Machine-learning estimates, not calculations

We ran surrogate r²SCAN+rVV10 on a film of tetragonal diiron boride (101) on rhombohedral PtTe (0001) and found that its work of separation is 1.63 J/m².
We ran surrogate r²SCAN+rVV10 on a film of cubic gold (111) on orthorhombic potassium trisulfide (100) (remark: this method failed a lab check: work of separation) and found that its work of separation is 0.68 J/m².
When a film of tetragonal yttrium disilicide (101) on cubic PrHg (110) is calculated with surrogate r²SCAN+rVV10, the work of separation is 1.88 J/m².
We ran surrogate r²SCAN+rVV10 on a film of cubic rhodium silicide (111) on cubic ceria (111) (remark: this method failed a lab check: work of separation) and found that its work of separation is 1.9 J/m².
When Cmcm SrSn(111) on Fm-3m Ni(110) is calculated with surrogate r²SCAN+rVV10, the work of separation is 2.51 J/m².
When a film of tetragonal zirconium dihydride (101) on cubic vanadium nitride (100) is calculated with surrogate r²SCAN+rVV10, the work of separation is 2.37 J/m².
When Fm-3m La(100) on P-4m2 Si3Ge(112) [diamond structure (110)] is calculated with surrogate r²SCAN+rVV10 (remark: this method failed a lab check: work of separation), the work of separation is 2.8 J/m².
We ran surrogate r²SCAN+rVV10 on a film of cubic zirconium nitride (100) on orthorhombic K2PtS2 (001) (remark: this method failed a lab check: work of separation) and found that its work of separation is 0.55 J/m².
We ran surrogate r²SCAN+rVV10 on a film of hexagonal magnesium (10-10) on cubic scandium arsenide (100) and found that its work of separation is 1.12 J/m².
When Fm-3m Cu(100) on P4/nmm LaOBr(001) is calculated with surrogate r²SCAN+rVV10 (remark: this method failed a lab check: work of separation), the work of separation is 0.44 J/m².
We ran surrogate r²SCAN+rVV10 on a film of hexagonal LaCu2 (0001) on hexagonal yttrium diboride (10-11) and found that its work of separation is 2.74 J/m².
When Al(111) on NiGe(011) (MnP structure) is calculated with surrogate r²SCAN+rVV10 (remark: this method has passed no lab check, and failed one on pairs that react), the work of separation is 1.96 J/m².
When a film of tetragonal barium hydride bromide (001) on cubic beryllium sulfide (100) is calculated with surrogate r²SCAN+rVV10, the work of separation is 0.25 J/m².
When a film of cubic molybdenum (110) on tetragonal strontium disulfide (112) is calculated with surrogate r²SCAN+rVV10 (remark: this method failed a lab check: work of separation), the work of separation is 2.96 J/m².
When a film of tetragonal Ta2Se (001) on cubic platinum (111) is calculated with surrogate r²SCAN+rVV10, the work of separation is 1.51 J/m².
We ran surrogate r²SCAN+rVV10 on I-42d CuGaTe2(110) on F-43m ZnS(110) and found that its work of separation is 0.22 J/m².
We ran surrogate r²SCAN+rVV10 on a film of cubic Ir3Ge7 (110) on tetragonal trinickel phosphide (110) and found that its work of separation is 2.3 J/m².
We ran surrogate r²SCAN+rVV10 on a film of hexagonal ruthenium (0001) on rhombohedral molybdenum disulfide (0001) (remark: this method failed a lab check: work of separation) and found that its work of separation is 1.71 J/m².
We ran surrogate r²SCAN+rVV10 on a film of cubic potassium bromide (100) on cubic bismuth silicon oxide (100) and found that its work of separation is 0.4 J/m².
When a film of hexagonal vanadium aluminum carbide (0001) on cubic gold (111) is calculated with surrogate r²SCAN+rVV10, the work of separation is 4.41 J/m².
When a film of cubic TiPtGe (100) on monoclinic barium bismuthate (111) is calculated with surrogate r²SCAN+rVV10, the work of separation is 2.83 J/m².
We ran surrogate r²SCAN+rVV10 on a film of orthorhombic niobium monoboride (001) on cubic terbium monotelluride (100) and found that its work of separation is 2.03 J/m².
We ran surrogate r²SCAN+rVV10 on Pm-3m ZrRu(111) on P63/mmc Er(0001) and found that its work of separation is 3.83 J/m².
We ran surrogate r²SCAN+rVV10 on P21/m ZrTe3(10-1) on Cmc21 Sr2Nb2O7(010) (remark: this method failed a lab check: work of separation) and found that its work of separation is 0.36 J/m².